Calculated results with some random noise added

compound; symmetry; system; theory; remark; result
α-Al2O3; R-3c; C-on-Al substitution and a single Al vacancy side by side; approximate HSE06; "C_Al–v_Al(-4) may not be converged; v_Al can rearrange into a lower defect"; binding energy of the complex formed via C_Al(-1) + v_Al(-3) → C_Al–v_Al(-4) -0.15 eV
monoclinic ZrO2; P21/c; complex of Y at a Zr site and Y replacing a Zr atom; approximate HSE06; "the host may rearrange around Y_Zr–Y_Zr(+1); the host may rearrange around Y_Zr(+1)"; energy lowering upon pairing, Y_Zr(0) + Y_Zr(+1) → Y_Zr–Y_Zr(+1) 0.99 eV